Machine-learning estimates, not calculations

Pd$_2$Si(10$\bar{1}$0) on top of NbP(001) was studied in estimated r2SCAN+rVV10, where its work of separation equals 4.38 J/m².
IrO$_2$(101) on top of ScAl$_3$(110) was studied in estimated r2SCAN+rVV10, where its work of separation equals 4.47 J/m².
Within estimated r2SCAN+rVV10, P21/c BaO2H2(001) on Cmc21 Rb2Se3(110) is found to have a work of separation of 0.66 J/m².
Within estimated r2SCAN+rVV10, PtSn$_2$(111) on top of La$_2$BiO$_2$(103) is found to have a work of separation of 0.94 J/m².